# A fitted model's guesses for materials that may not exist (not simulated directly)

Task: estimate the ML-r²SCAN result for AgGeSbSe3 in P31.
Answer: elastic constant (C13) 20 GPa